Surrogate-model predictions

Compound & Symmetry & Case & Functional & Result \\
\hline
silicon & - & Au-on-Si substitution with substitutional Sn on the Si site as its nearest neighbour & ML-HSE06 & binding energy (positive if they attract) (Fermi level at mid-gap) 0.22 eV \\
θ-Al2O3 & - & Mo_Al substitution paired with a Li interstitial & surrogate HSE06 & binding energy, neutral complex from neutral partners 1.88 eV \\
wurtzite AlN & P63mc & nearest-neighbour pair of a single Fe interstitial and Fe substituting for Al & surrogate HSE06 & binding energy (positive if they attract) (Fe_Al(0) + Fe_i(+2) → Fe_Al–Fe_i(+2)) 0.47 eV \\
monoclinic HfO2 & - & Li_i interstitial beside W on the Hf site & estimated HSE06 & binding energy of the pair in charge state 0 0.55 eV \\
GaN & P63mc & Te atom at an interstitial site [+2], wurtzite & ML-estimated r2SCAN & kinetic barrier to long-range diffusion 1.1 eV \\
3C-SiC & - & phosphorus atom occupying a carbon site beside germanium in place of one silicon atom & ML-predicted HSE06 & binding energy (positive if they attract) (Fermi level at mid-gap) -0.05 eV \\
zinc-blende GaAs & - & first-neighbour pair formed by the Co interstitial and O at a site normally held by As & surrogate HSE06 & fixed-charge binding energy (q = +2) -0.11 eV \\
InGaZnO4 & P2/m & complex of a single O vacancy and a single Si atom replacing In at nearest-neighbour separation, an ordered alloy & ML-HSE06 & binding energy of the +3 complex 0.07 eV \\